Machine-learning estimates for materials that may not exist:

We ran ML-r²SCAN+rVV10 on Li₂PbTcCl₈ in P1̄, No. 2 and found that its B0 is 21 GPa.

We ran ML-r²SCAN on CoRh26B27 in F-43m and found that its B0 is 283 GPa.

We ran ML-r²SCAN on PdPtSe₂ in P4̄m2, No. 115 and found that its B0 is 104 GPa.

We ran ML-r²SCAN on Cr₂Fe₂RhSb₂ in P4̄m2, No. 115 and found that its B0 is 113 GPa.

We ran ML-r²SCAN on Nb2Ni2Ir in P4/mbm and found that its B0 is 249 GPa.

When Tl3CrF6 in R-3m is calculated with ML-r²SCAN+U, the B0 is 32 GPa.

We ran ML-r²SCAN on Hf₂Mn₃Ni in R3̄m, No. 166 and found that its B0 is 117 GPa.

We ran ML-r²SCAN on Mo₄AlClC₂ in P6̄m2, No. 187 and found that its B0 is 146 GPa.